Estimates, from a fitted model

# ML-estimated band gap [eV]; ML-estimated shear modulus [GPa]; ML-estimated bulk modulus [GPa]
As4(TeO)3, 1.31 16 28.6
Cd0.8Ca0.2Al2O4, 5.06 80 181
Cu0.25Zn1.75SiO4, 3.82 44 122
CdCu2GeTe2.8S1.2, 1.06 21 57
Na3H7Os, 3.29 19 26.7
LiTi2Ag3Te6, 0.35 15 37.0
TeAsRh, 0.68 80 140
Nd10Se0.7S13.3O, 2.65 35 80
S0.75Se0.25, 2.26 6.9 10.5
SrPNO2, 5.84 45 79
Yb2TeO2, 1.73 37 92
AlAs0.75Sb0.25, 1.74 39 70
Rb2LiBiCl6, 3.33 10 20.0
PrNdSe3, 1.58 32 69
Si0.2Te0.07Pb0.93Se0.8, 0.75 14 34.0
C0.9Zr2.1N4 [P6_3/m, #176], 2.94 38 157
Mg4CdHg6Te11, 1.02 13 38.7
NaP3PbO9, 4.93 29 51
Ba3Ge3B2O12, 5.04 47 96
Si0.046Ge0.945Sn0.0087C0.0003 [Fd-3m, #227], 0.70 49 73
MnSb0.96Ho0.04Se2I, 1.43 15 28.8
LiCd4As3, 0.30 24 52
Ag2SiTe2Se, 1.11 12 42.3
Mg0.61Mn0.39SiN2, 4.03 100 179
Ga0.93Cu1.07Se2.2, 1.59 29 66
LiFe0.97Ru0.03P, 0.29 44 63
LaYbEr3In3O12, 3.85 68 160
GaKGe3Se8, 2.27 13 24.3
K2CoBiO4, 1.66 20 42.6
Ba0.4Ca1.6V2ZnO8, 3.03 40 85
DyPdBr5, 1.88 8 15.4
FeBiBr6, 1.70 7.6 13.8